Q: What does ML-r²SCAN+rVV10 with HSE06 band edges give for CdSe (0001)A (P63mc) covered by CdCN2 (01-12) (R-3m)?
A: The valence-band offset (CdCN2 minus CdSe) is -0.16 eV.